Surrogate-model predictions

formula & functional & remark & result \\
\hline
Rh2P(111) deposited on RbLuO2(10-14) & ML-r2SCAN+rVV10 & this method failed a lab check: work of separation & work of separation (WoS) 0.88 J/m^2 \\
NiSb(10-10) deposited on Ru7B3(10-10) & ML-r2SCAN+rVV10 & - & work of separation (WoS) 2.58 J/m^2 \\
TaIr3(111) deposited on Ru(0001) & ML-r2SCAN+rVV10 & - & work of separation (WoS) 6.2 J/m^2 \\
NiSi(001) deposited on VNi3(112) & ML-r2SCAN+rVV10 & - & work of separation (WoS) 4.17 J/m^2 \\
DyH2(111) deposited on BaMg2P2(0001) & ML-r2SCAN+rVV10 & this method failed a lab check: work of separation & work of separation (WoS) 0.94 J/m^2 \\
Pm-3m KTaO3(110) on P-3m1 Mg3Sb2(0001) & ML-r2SCAN+rVV10 & - & work of separation (WoS) 1.14 J/m^2 \\
Ta2B(101) deposited on CaH2(011) & ML-r2SCAN+rVV10 & this method failed a lab check: work of separation & work of separation (WoS) 2.22 J/m^2 \\
Ti8C5(0001) deposited on Na(110) & ML-r2SCAN+rVV10 & - & work of separation (WoS) 1.34 J/m^2 \\
CoGe(001) deposited on AlB2(10-12) & ML-r2SCAN+rVV10 & - & work of separation (WoS) 3.48 J/m^2 \\
P4/mmm FePt(001) on P42/mnm RuO2(101) & ML-r2SCAN+rVV10 & - & work of separation (WoS) 3.62 J/m^2 \\
Pm-3m HfIr3(111) on C2/m NbSb2(10-1) & ML-r2SCAN+rVV10 & - & work of separation (WoS) 2.55 J/m^2 \\
La2SiO5(−101) (X1 oxyorthosilicate type) with a Fe(110) overlayer & ML-r2SCAN+rVV10 & this method failed a lab check: a work of adhesion's change between two substrates & interfacial cleavage energy 1.34 J/m^2 \\